Values estimated by a neural network (not first-principles results).

With ML-r²SCAN+rVV10, we obtain for amorphous Sn58P42 oxide (remark: a learned potential made the glass) a ρ of 4.7 g/cm3.
With ML-r²SCAN+rVV10, we obtain for glassy hafnium silicon aluminum oxide (Hf₀.₈₂Si₀.₁₄Al₀.₀₄O₁.₉₈) (remark: a learned potential made the glass) a ρ of 8.3 g/cm3.